Estimates for ideal, clean interfaces

[ML-r2SCAN+rVV10] Imm2 Cu2GeTe3(010) on R-3m PtCoO2(01-12): work per unit area to separate the interface into two free surfaces = 1.21 J/m^2